Ba2InGa2As4 (space group C2/m) was studied in ML-r2SCAN+rVV10, where its largest principal value of ω$_p$ equals 3.4 eV.